indium phosphide/aluminum arsenide heterostructure, strained to GaSb (001) / ML-HSE06 + spin-orbit coupling (remark: this method failed a lab check) / conduction band offset ΔE_c (positive if lower in InP) 0.35 eV
AlAsP (P fraction 0.25)/In₀.₂₅Al₀.₆₈₇₅Ga₀.₀₆₂₅P heterostructure, strained to AlAs₀.₇₅P₀.₂₅ (001) / ML-HSE06 + spin-orbit coupling (remark: this method failed a lab check) / conduction band offset ΔE_c (positive if lower in AlAs₀.₇₅P₀.₂₅) -0.05 eV
In0.5Al0.5As/In0.125Al0.875Sb on InAs0.4375P0.5625(001) / ML-HSE06 + spin-orbit coupling (remark: this method failed a lab check) / conduction band offset ΔE_c (positive if lower in In₀.₅Al₀.₅As) 0.53 eV
indium antimonide/AlGaN (Al fraction 0.125) heterostructure, strained to GaN (0001) / ML-HSE06 + spin-orbit coupling (remark: this method failed a lab check) / conduction band offset ΔE_c (positive if lower in InSb) 0.78 eV
In0.5Ga0.5As0.25P0.75/AlP on GaAs0.9375P0.0625(001) / ML-HSE06 + spin-orbit coupling (remark: this method failed a lab check) / conduction band offset ΔE_c (positive if lower in In₀.₅Ga₀.₅As₀.₂₅P₀.₇₅) -0.35 eV
In₀.₅Al₀.₂₅Ga₀.₂₅P/InAlP (In fraction 0.6875) heterostructure, strained to AlP₀.₄₃₇₅Sb₀.₅₆₂₅ (001) / ML-HSE06 + spin-orbit coupling (remark: this method failed a lab check) / conduction band offset ΔE_c (positive if lower in In₀.₅Al₀.₂₅Ga₀.₂₅P) 0.04 eV
Si/Ge0.96875Sn0.03125 on Ge0.96875Sn0.03125(001) / ML-HSE06 + spin-orbit coupling (remark: this method failed a lab check) / conduction band offset ΔE_c (positive if lower in Si) 0.72 eV
In0.25Ga0.75As0.125P0.875/GaP on GaAs(110) / ML-HSE06 + spin-orbit coupling (remark: this method failed a lab check) / conduction band offset ΔE_c (positive if lower in In₀.₂₅Ga₀.₇₅As₀.₁₂₅P₀.₈₇₅) -0.07 eV